A fitted model's guesses for known or invented materials.

RbZn₄(BO₃)₃ (P2/c), (1 0 1)-oriented surface, from the bulk band edges | ML-r²SCAN | ionization energy 6.41 eV
RbBeInF₆ (P2₁/m), (1 1 2̄)-oriented surface, from the bulk band edges | ML-r²SCAN | ionization energy 9.57 eV
SbIF₂ (Pca2₁), (1 0 0)-oriented surface, from the bulk band edges | ML-HSE | ionization energy 6.76 eV
ZnSnF4 (P1), (010) surface, from the bulk band edges | ML-r²SCAN | ionization energy 6.46 eV
NaGdFeH₆ (F4̄3m), (1 0 0)-oriented surface, from the bulk band edges | ML-r²SCAN | ionization energy 4.21 eV
AlSiTe (R-3m), (0001) surface, from the bulk band edges | ML-r²SCAN+rVV10 | ionization energy 4.70 eV
KPO₂S (P1̄), (0 0 1)-oriented surface, from the bulk band edges | ML-HSE | ionization energy 6.70 eV
ZnGeAsP (I2₁2₁2₁), (0 0 1)-oriented surface, from the bulk band edges | ML-r²SCAN | ionization energy 5.32 eV
SmAgUO₅ (P2₁/c), (0 1 0)-oriented surface, from the bulk band edges | ML-HSE (remark: 4f levels left out) | ionization energy 6.82 eV
Ti₂NbWO₈ (P2/m), (1 1 0)-oriented surface, from the bulk band edges | ML-HSE | ionization energy 5.52 eV
NaGeNbO₅ (P2₁/c), (0 1 1)-oriented surface, from the bulk band edges | ML-r²SCAN | ionization energy 7.42 eV
Sc3(SO6)(BO3) (P31), (10-10) surface, from the bulk band edges | ML-HSE | ionization energy 8.99 eV
GeNTe (Cm), (001) surface, from the bulk band edges | ML-HSE | ionization energy 4.56 eV
Ca₂NiPdO₆ (C2/m), (1 1 1̄)-oriented surface, from the bulk band edges | ML-r²SCAN | ionization energy 5.17 eV
MgSc₄Cd₄SiS₁₃ (P1̄), (0 0 1)-oriented surface, from the bulk band edges | ML-r²SCAN | ionization energy 6.33 eV
C₂H₆P₂S₆ (P2₁/c), (0 1 0)-oriented surface, from the bulk band edges | ML-r²SCAN+rVV10 | ionization energy 5.88 eV